Ba2Mg6Pb3 (P-62m) by ML-DFT-r2SCAN -> plasma energy ħω_p 2.36 eV